Machine-learning estimates, not calculations

## cubic ZnGa2O4(111) with a cubic ScAl3(111) overlayer
ML-predicted r²SCAN+rVV10 results
remark: this method failed a lab check: work of separation
work of separation: 2.82 J/m²

## orthorhombic perovskite NaMgF3(010) with a cubic LaMg2(100) overlayer
ML-predicted r²SCAN+rVV10 results
remark: this method failed a lab check: work of separation
work of separation: 0.58 J/m²

## MoB(112) covered by In(101)
ML-predicted r²SCAN+rVV10 results
remark: this method has passed no lab check, and failed one on pairs that react
work of separation: 2.05 J/m²

## Pm-3n Mo3Ge(111) on Fm-3m LaH2(111)
ML-predicted r²SCAN+rVV10 results
work of separation: 2.73 J/m²

## cubic FeSi(110) with an orthorhombic SrSn(111) overlayer
ML-predicted r²SCAN+rVV10 results
remark: this method failed a lab check: work of separation
work of separation: 1.84 J/m²

## α-BiTaO4(010) with a fcc Pt(110) overlayer
ML-predicted r²SCAN+rVV10 results
remark: this method failed a lab check: work of separation
work of separation: 1.19 J/m²

## rock-salt LiF(100) with a tetragonal Pt3Ge(101) overlayer
ML-predicted r²SCAN+rVV10 results
remark: this method failed a lab check: work of separation
work of separation: 0.38 J/m²

## P63/mmc Pt2B(10-10) on Pnma MoGe2(100)
ML-predicted r²SCAN+rVV10 results
work of separation: 3.11 J/m²

## tetragonal ZnSiAs2(110) with an AlB2-type ThNi2(10-10) overlayer
ML-predicted r²SCAN+rVV10 results
remark: this method failed a lab check: work of separation
work of separation: 3.29 J/m²

## rhombohedral Ba2BiSbO6(11-20) with a cubic BAs(110) overlayer
ML-predicted r²SCAN+rVV10 results
work of separation: 1.81 J/m²

## Heusler Co2MnSn(100) with a fcc Pt(100) overlayer
ML-predicted r²SCAN+rVV10 results
work of separation: 5.12 J/m²

## cubic Gd2O3(110) with an antiperovskite K3OI(110) overlayer
ML-predicted r²SCAN+rVV10 results
work of separation: 1.47 J/m²